Output of a DFT surrogate for real and hypothetical materials (not calculations).

Formula & Symmetry & Case & Method & Remark & Result \\
\hline
Ba$_2$PtAuZn & P1 & - & ML-r2SCAN meta-GGA & - & plasma frequency 2.6 eV \\
La$_4$GaTe$_2$Se & P2/m & - & ML-r2SCAN+rVV10 & - & bulk modulus 59 GPa \\
sodium fluoride (NaF) & F-43m & - & ML-r2SCAN meta-GGA & - & formation energy -2.8 eV per atom \\
amorphous Sn19Ge11Te70 & - & - & ML-r2SCAN+rVV10 & a learned potential made the glass & Young's modulus 23 GPa \\
a-Sn$_{20}$Zn$_{12.3}$In$_{6.2}$O$_{61.5}$ & - & - & ML-r2SCAN meta-GGA & a learned potential made the glass & static dielectric constant 15 \\
Rb3Ga13As10 & Pm-3 & - & ML-r2SCAN meta-GGA & - & shear modulus 39 GPa \\
Ag2GeF6 & P21/c & - & ML-r2SCAN meta-GGA & - & electron effective mass 0.6 electron masses \\
KY$_{32}$As$_{28}$Te$_8$ & P-6m2 & - & ML-r2SCAN+rVV10 & - & predicted band gap 0.0 eV \\
HfP2Se7 & C2/c & at 300 K & ML-r2SCAN meta-GGA & - & isotopically pure lattice thermal conductivity 1.0 W/(m K) \\
MnAu$_2$S$_4$ & I2$_1$2$_1$2$_1$ & - & ML-r2SCAN meta-GGA & - & predicted band gap 0.1 eV \\
VS$_2$ contact to ML PtSe$_2$ & - & - & ML-r2SCAN+rVV10 & - & unrelaxed work of separation 0.3 J/m² \\
Ca$_3$Pt$_2$Cu$_4$ & C2/m & - & ML-r2SCAN meta-GGA & - & shear modulus 29 GPa \\